Machine-learning estimates, not calculations

Q: What does estimated r2SCAN+rVV10 give for HgIn(01-12) (R-3m) grown on AlB2(0001) (P6/mmm)?
A: The work of separation is 1.36 J/m².

Q: What does estimated r2SCAN+rVV10 give for Ba(110) in contact with S-terminated Ti2SC(0001) (remark: this method has passed no lab check, and failed one on pairs that react)?
A: The work of separation is 2.35 J/m².

Q: What does estimated r2SCAN+rVV10 give for SrCeN2(10-14) (R-3m) grown on Y3TaO7(010) (C2221)?
A: The work of separation is 1.19 J/m².

Q: What does estimated r2SCAN+rVV10 give for Im-3m W(110) on Pm-3m NdHg(110)?
A: The work of separation is 3 J/m².

Task: estimate the estimated r2SCAN+rVV10 result for RuO2(100) (P42/mnm) grown on ThGe(100) (Fm-3m).
Answer: work of separation 3.03 J/m²

Task: estimate the estimated r2SCAN+rVV10 result for PtAl(110) (P213) grown on Ta3Al2C(110) (P4132).
Answer: work of separation 4.52 J/m²

Task: estimate the estimated r2SCAN+rVV10 result for AlAs(111)A (F-43m) grown on Na2O(111) (Fm-3m).
Answer: work of separation 1.55 J/m²

Task: estimate the estimated r2SCAN+rVV10 result for Zn(0001) (P63/mmc) grown on PtCoO2(0001) (R-3m).
Answer: work of separation 4.63 J/m²

Q: What does estimated r2SCAN+rVV10 give for LaSn3(100) (Pm-3m) grown on HoTl(110) (Pm-3m)?
A: The work of separation is 1.72 J/m².

Task: estimate the estimated r2SCAN+rVV10 result for BaAg2(011) (Imma) grown on ZrO2(001) (P42/nmc) (remark: this method failed a lab check: work of separation).
Answer: work of separation 0.85 J/m²

Q: What does estimated r2SCAN+rVV10 give for Na3OCl(100) (Pm-3m) grown on CaS(100) (Fm-3m)?
A: The work of separation is 0.7 J/m².

Q: What does estimated r2SCAN+rVV10 give for ZrAl3(101) (I4/mmm) grown on Ta2C(0001) (P-3m1)?
A: The work of separation is 3.97 J/m².

Task: estimate the estimated r2SCAN+rVV10 result for Pd3Sn(100) (Pm-3m) grown on Gd3BiO3(100) (C2/m) (remark: this method failed a lab check: work of separation).
Answer: work of separation 2.43 J/m²

Task: estimate the estimated r2SCAN+rVV10 result for Hf5Al3N(0001) (P63/mcm) grown on NbAs(103) (I41md).
Answer: work of separation 2.79 J/m²

Task: estimate the estimated r2SCAN+rVV10 result for NbAu2(10-11) (P6/mmm) grown on BaSnF6(11-20) (R-3) (remark: this method failed a lab check: work of separation).
Answer: work of separation 0.72 J/m²

Q: What does estimated r2SCAN+rVV10 give for NbC(100) (Fm-3m) grown on LuPd(110) (Pm-3m)?
A: The work of separation is 2.21 J/m².

Q: What does estimated r2SCAN+rVV10 give for ScAl3(110) (Pm-3m) grown on SiO2(01-11) (P3221) (remark: this method failed a lab check: work of separation)?
A: The work of separation is 2.12 J/m².

Q: What does estimated r2SCAN+rVV10 give for CoO(100) (Fm-3m) grown on GaSb(110) (F-43m)?
A: The work of separation is 0.58 J/m².

Q: What does estimated r2SCAN+rVV10 give for TaTe4(100) (P4/mcc) grown on TiSi2(111) (Fddd)?
A: The work of separation is 0.6 J/m².

Q: What does estimated r2SCAN+rVV10 give for TiC(100) (Fm-3m) grown on Ni(111) (Fm-3m)?
A: The work of separation is 3.47 J/m².

Task: estimate the estimated r2SCAN+rVV10 result for LaRh2(100) (Fd-3m) grown on Ti3AlN(110) (Pm-3m).
Answer: work of separation 4.1 J/m²

Task: estimate the estimated r2SCAN+rVV10 result for Al(111) in contact with Ca-terminated CaZrO3(010) (remark: this method failed a lab check: a work of adhesion's change between two substrates).
Answer: work of separation 1.22 J/m²

Q: What does estimated r2SCAN+rVV10 give for YbIn(100) (Pm-3m) grown on Mg3NF3(100) (Pm-3m) (remark: this method failed a lab check: work of separation)?
A: The work of separation is 0.85 J/m².

Q: What does estimated r2SCAN+rVV10 give for Cu(001) on BaO-ended BaSnO3(001) (cubic perovskite structure) (remark: this method failed a lab check: a work of adhesion's change between two substrates)?
A: The work of separation is 0.77 J/m².